Estimated by a model fitted to DFT

A vacancy left by a missing O atom next to the Cr_i defect in monoclinic HfO2 in P21/c was studied in ML-estimated HSE06, where its equilibrium binding energy at the host's own trapped hole's level equals -1.37 eV.